Surrogate-model predictions for known or invented materials

With ML-r²SCAN with HSE06 band edges, we obtain for a substitutional Mg impurity at the La site in La2 N7 P3 in #113 (remark: further charges may be stable) a transition level above valence band (0/-1) of 0.7 eV.
Calculations on a substitutional C impurity at the O site in La1 Na1 O5 S1 in #14 with ML-HSE06 hybrid DFT (remark: further charges may be stable) yield a transition level above valence band (0/-1) of 3.8 eV.
With ML-r²SCAN with HSE06 band edges, we obtain for a Zn-on-As antisite defect in As2 Sr1 Zn2 in #164 (remark: further charges may be stable) a transition level above valence band (0/-1) of 0.6 eV.
Calculations on a missing K atom in Ag3 As2 K3 in #166 with ML-r²SCAN+rVV10 with HSE06 band edges (remark: further charges may be stable) yield a transition level above valence band (0/-1) of 0.1 eV.
With ML-r²SCAN with HSE06 band edges, we obtain for a substitutional Bi impurity at the Sn site in Ag1 As1 O5 Sn1 in #15 (remark: further charges may be stable) a transition level above valence band (0/-1) of 1.3 eV.
With ML-HSE06 hybrid DFT, we obtain for Al on Mn's site in MnSe in Pnma (remark: further charges may be stable) a transition level above valence band (0/-1) of 2.1 eV.
Calculations on a substitutional N impurity at the Te site in Ge1 Rh1 Te1 in #61 with ML-HSE06 hybrid DFT (remark: further charges may be stable) yield a transition level above valence band (0/-1) of 0.3 eV.
Calculations on a missing O atom in Ca1 Mg15 Nb32 O96 in #5 with ML-r²SCAN with HSE06 band edges (remark: further charges may be stable) yield a transition level above valence band (0/-1) of 4.2 eV.
With ML-r²SCAN+rVV10 with HSE06 band edges, we obtain for Fe on Ga's site in Ba2YGaTe5 in Cmc21 (remark: further charges may be stable) a transition level above valence band (0/-1) of 0.8 eV.
With ML-r²SCAN with HSE06 band edges, we obtain for Mo on Zr's site in ZrMo2O8 in P213 (remark: further charges may be stable) a transition level above valence band (0/-1) of 3.7 eV.
With ML-r²SCAN with HSE06 band edges, we obtain for S on Cs's site in CsDyS2 in R-3m (remark: further charges may be stable; 4f levels left out) a transition level above valence band (0/-1) of 1.1 eV.
Calculations on a substitutional S impurity at the F site in Ba1 F7 Ga1 Zn1 in #14 with ML-HSE06 hybrid DFT (remark: further charges may be stable) yield a transition level above valence band (0/-1) of 3.7 eV.